Surrogate-model predictions for materials that may not exist (not first-principles results):

[an ML model of a learned potential] a-As76Te24 (at.%): mass density (ρ) = 5.0 g/cc
[ML-DFT-r2SCAN] osmium sesquisilicide in Pbcn, no. 60, Os/Si site exchange, charge: 0: energy cost of swapping two nearby atoms = 3.9 eV
[ML-r2SCAN+rVV10 with HSE06 band edges] monolayer PtTe2/1T-TaSe2 (remark: this method failed a lab check): Schottky barrier to the conduction band = 0.8 eV
[ML-r2SCAN+rVV10] K24SiGe2Sb8As4 in C2, no. 5, at a temperature of 300 K: lattice thermal conductivity without isotope scattering = 0.4 W/m-K
[ML-r2SCAN+rVV10] Cu3Sn(021) on a cubic CdSe(111)A substrate (remark: this method failed a lab check): ideal work of separation (W_sep) = 0.9 J/m²
[an ML model of a learned potential] amorphous Ge16Sb9Te55Se20: mass density (ρ) = 5.2 g/cc
[ML-r2SCAN+rVV10 with HSE06 band edges] P42/mnm SnO2(110) on P63/mmc WSe2(0001): valence band step from WSe2 to SnO2 = -3.2 eV
[ML-r2SCAN+rVV10] amorphous Hf79Ti16Ta5 oxide (remark: a learned potential made the glass): Young's modulus = 144 GPa
[ML-DFT-HSE06] Cd3O2Cl2 in P21/c, no. 14: estimated VBM–CBM gap = 2.5 eV
[ML-r2SCAN+rVV10] a-(HfO2)0.919(Ta2O5)0.081 (remark: a learned potential made the glass): Young's modulus = 144 GPa
[an ML model of a dielectric-dependent hybrid with spin–orbit coupling] PbTi0.25Sn0.75O3/LaInO3, (001) orientation, at the in-plane lattice constant of PbZrO3 (remark: this method failed a lab check): conduction band step from PbSn0.75Ti0.25O3 to LaInO3 = 1.0 eV
[ML-HSE06 with spin-orbit coupling where it matters, over all directions] InCu2LaO4 in P-3m1, no. 164: electron effective mass = 0.5 m₀
[ML-HSE06 with spin–orbit coupling] In0.75Al0.25As0.25P0.75/ZnTe0.5625S0.4375, (001) orientation, at the in-plane lattice constant of Ge (remark: this method failed a lab check): valence band step from ZnS0.4375Te0.5625 to In0.75Al0.25As0.25P0.75 = -0.1 eV
[ML-r2SCAN+rVV10] Bi2Na2K3Rb in P3m1, no. 156: estimated VBM–CBM gap = 0.3 eV
[ML-DFT-r2SCAN] Ni3V on amorphous SiO2 (remark: a learned potential made the glass; this method failed a lab check): effective work function of the metal on the dielectric = 4.3 eV
[ML-r2SCAN on a learned potential's paths] Gd6Ir2Au2O13 in P-1, O migration by the vacancy mechanism, charge: -2, path: the easiest: diffusion energy barrier = 1.1 eV
[ML-DFT-r2SCAN] a-Mg0.44Si0.35Y0.21O1.04N0.277 (remark: a learned potential made the glass): formation energy = -2.7 eV/atom
[ML-DFT-r2SCAN] InScCu2O4 in P-3m1, no. 164: estimated VBM–CBM gap = 1.2 eV
[ML-HSE06 with spin–orbit coupling] Al0.875In0.125N/Al0.8125Ga0.1875N on AlN(10−10) (remark: this method failed a lab check): conduction band step from Al0.875In0.125N to Al0.8125Ga0.1875N = 0.4 eV
[ML-r2SCAN and r2SCAN+rVV10] RaH2SiP4O14 in P21, no. 4: ion-clamped dielectric constant = 2.6
[ML-r2SCAN+rVV10] monolayer α-In2Se3 (tetrahedral In down)/PdBi2: ideal work of separation (unrelaxed) = 0.3 J/m²
[ML-r2SCAN with hybrid band edges] amorphous Hf0.7P0.3O2.15 on monolayer MoSe2 (remark: a learned potential made the glass; this method failed a lab check): conduction band offset (CBO, Hf0.7P0.3O2.15 minus MoSe2) = 2.0 eV
[ML-r2SCAN+rVV10 with HSE06 band edges] SnS(100)/cubic HfO2(111) junction: valence band step from HfO2 to SnS = 3.2 eV
[ML-r2SCAN+rVV10 with HSE06 band edges] WSi2(110) on top of Bi2Se3(0001) (remark: this method failed a lab check): Schottky barrier to the conduction band = -0.8 eV